Machine-learning estimates, not calculations

monoclinic O2Zr, substitutional barium on the zirconium site adjacent to substitutional antimony on the zirconium site | ML-predicted HSE06 | complex binding energy for (Ba_Zr-Sb_Zr)^{2+} from Ba_Zr^{+} + Sb_Zr^{+} (positive = bound): 0.34 eV
BN in F-43m, #216, substitutional antimony on the boron site adjacent to interstitial oxygen | ML-estimated HSE06 | complex binding energy for p-type limit, EF = Ev (positive = bound): 0.07 eV